Task: estimate the ML-DFT (r2SCAN) result for Mn6Ga4Fe18Co3Ni9 (P4/mmm, No. 123).
Answer: B_0 168 GPa

Q: What does an ML model of a dielectric-dependent hybrid + SOC give for β-In2O3/β-In0.25Ga1.75O3 on β-Ga2O3(010) (remark: this method failed a lab check)?
A: The ΔE_v (β-In2O3 relative to β-In0.25Ga1.75O3) is 0.20 eV.

Task: estimate the ML-BEEF-vdW, on RPBE's structures result for the (100) surface of Fe2Co4PtAu (C2).
Answer: BEEF-vdW hydrogen adsorption energy E_ads -0.34 eV

Task: estimate the ML-HSE06 + SOC result for the ZnTe/Mg0.4375Zn0.5625Te heterojunction, strained to InAs (001) (remark: this method failed a lab check).
Answer: ΔE_c (Zn0.5625Mg0.4375Te relative to ZnTe) 0.07 eV

Q: What does ML-DFT (r2SCAN) give for glassy Mg0.5Si0.46Ti0.04O1.306N0.129 (remark: a learned potential made the glass)?
A: The per-atom formation energy is -2.76 eV atom⁻¹.

Q: What does an ML model of a dielectric-dependent hybrid + SOC give for the PbSnO3/Pb0.5Ba0.5HfO3 heterojunction, strained to SrSnO3 (001) (remark: this method failed a lab check)?
A: The ΔE_c (Ba0.5Pb0.5HfO3 relative to PbSnO3) is 1.10 eV.

Q: What does ML-r²SCAN+U give for RbNaCrO3 (P-1)?
A: The electron band mass is 8.7 m₀.

Q: What does ML-DFT (r2SCAN) give for RbTaAs2 (I-42d, No. 122)?
A: The estimated E_g is 0.74 eV.